None of the values below was calculated or measured; each is a machine-learned estimate of what the named method would yield. Some random noise has been added.

Evaluating the film-substrate work of separation (including relaxation, with the impurity remaining on the surface where it is more stable) for an overlayer of Cd(0001) on RhSi(001) (FeSi type) with H at 0.80 monolayer coverage at the buried interface (remark: not checked against measurements) with ML-r²SCAN gives about 0.55 J/m^2.
In the ML-r²SCAN description of Ag(111) in contact with W2C(101) (ζ-Fe2N type) across an interface containing a sheet density of 7.1e14 Mn atoms per cm² (remark: not checked against measurements), the relaxed work of adhesion is 2.27 J/m^2.
In this work, the relaxed work of separation (cost per unit area of detaching the film, with the impurity on the more favourable face) for the Os(0001)/ZnO(10-10) (wurtzite type) junction incorporating 4.0e14 B atoms per square centimetre (remark: this method failed a lab check: a work of adhesion's change between two substrates) at the ML-r2SCAN+rVV10 level is about 2.7 J/m^2.
The predicted interfacial work of separation (both surfaces relaxed, impurity retained by the one that binds it more strongly) for Y2O3(110) (bixbyite type) coated with V(110), with Mg impurities at 1.0e15 cm⁻² at the boundary (remark: not checked against measurements), using ML-r²SCAN, is 0.85 J/m^2.
The work of separation obtained with ML-r²SCAN for the interface between Au(111) and Mo-terminated Mo2B(001) (CuAl2 type) containing O at a coverage of 1/2 ML (remark: not checked against measurements) is 0.8 J/m^2.
In this work, the interfacial work of separation for MgF2(110) (rutile type) coated with Al(111), with 3.8e14 atoms/cm² of O at the boundary (remark: not checked against measurements) at the ML-r²SCAN level is 0.7 J/m^2.
ML-r2SCAN+rVV10 puts the relaxed separation work (lower of the values for leaving the impurity on the film or on the substrate) for Sn(100) on NbO(110) (niobium monoxide type) with an amount of Zr equivalent to 0.44 ML trapped beneath the film (remark: this method has passed no lab check, and failed one on pairs that react) at 3.1 J/m^2.
For the relaxed work of separation (cost per unit area of detaching the film, with the impurity on the more favourable face) of the Au(001)/SiO2(101) (α-cristobalite structure) stack with C at a dose of 2.4e14 cm^-2 between the layers (remark: not checked against measurements), ML-r²SCAN yields 0.19 J/m^2.
ML-r²SCAN | CuZn(110) on GaN(10-10) (wurtzite type) with 9.1e14 atoms/cm² of Cl where the two meet (remark: not checked against measurements) | relaxed work of separation (impurity left on the energetically preferred surface) | 0.1 J/m^2
For reference, the ML-r²SCAN impurity-modified work of separation for Bi(0001) deposited over Cr at a dose of 2.7e14 cm^-2 on Mo2C(111) (ζ-Fe2N type) (remark: not checked against measurements) is 1.83 J/m^2.
For the Sn(100)/LiTaO3(11-20) (lithium niobate type) junction incorporating an amount of C equivalent to 1.42 ML (remark: this method failed a lab check: a work of adhesion's change between two substrates), the ML-r2SCAN+rVV10 relaxed work of separation (impurity left on the energetically preferred surface) is about 0.5 J/m^2.
For the Pt(111)/CeO2(111) (fluorite type) boundary decorated with a sheet density of 7.9e14 S atoms per cm² (remark: not checked against measurements), ML-r²SCAN gives the relaxed work of separation (cost per unit area of detaching the film, with the impurity on the more favourable face) as 0.1 J/m^2.
At the ML-r²SCAN level, the work of adhesion (energy per area to part the interface into relaxed surfaces, leaving the impurity where the energy is lower) for the interface between W(110) and MoSi2(101) (molybdenum disilicide type) containing 0.64 ML of Cl (remark: not checked against measurements) is 0.06 J/m^2.
Going by ML-r²SCAN, the relaxed film-substrate work of separation for the Ni(111)/N-terminated Ta2N(-12-11) (ε-Fe2N type) stack with 1.3e15 S atoms per square centimetre between the layers (remark: not checked against measurements) should be 2.3 J/m^2.
